Output of a DFT surrogate (not first-principles results).

At the ML-DD-RSH-CAM level, In_Cd in orthorhombic SrCd2Se2Te (Cmc2_1, no. 36) (remark: further charges may be stable) shows a (0/+1) level relative to the valence band maximum of 2.4 eV. At the ML-r²SCAN+rVV10 with HSE06 band edges level, O_As in tetragonal In2AsP (I-42d, no. 122) (remark: further charges may be stable) shows a (0/+1) level relative to the valence band maximum of 0.9 eV. At the ML-r²SCAN+rVV10 with HSE06 band edges level, V_Ge in triclinic Ge15H18N2O2S (P-1, no. 2) (remark: further charges may be stable) shows a (0/+1) level relative to the valence band maximum of 0.3 eV. According to ML-HSE06, Er_Ca in orthorhombic Ca3Ti2O7 (Cmc2_1, no. 36) (remark: further charges may be stable; 4f levels left out) has a (0/+1) level relative to the valence band maximum of 4.0 eV. According to ML-HSE06, a Tb-on-Cu substitution in Ag1 Cu2 P1 Se4 (I-42m) (remark: further charges may be stable; 4f levels left out) has a (0/+1) level relative to the valence band maximum of 0.8 eV. At the ML-DD-RSH-CAM level, V_S in monoclinic Cs2PbThS4 (P2/m, no. 10) (remark: further charges may be stable) shows a (0/+1) level relative to the valence band maximum of 2.4 eV. According to ML-r²SCAN with HSE06 band edges, F_O in orthorhombic MnPtO4 (Fdd2, no. 43) (remark: further charges may be stable) has a (0/+1) level relative to the valence band maximum of 1.3 eV. At the ML-r²SCAN with HSE06 band edges level, Co_O in monoclinic zinc oxysulfate (Zn3O(SO4)2) (P2_1/m, no. 11) (remark: further charges may be stable) shows a (0/+1) level relative to the valence band maximum of 2.7 eV.